Predictions of a model fitted to DFT for possibly hypothetical materials (not simulated directly):

Within ML-r2SCAN+U+rVV10 and HSE06, FeNaK₃Cl₆ (C2/c, #15) is found to have an ε(0) of 6.05.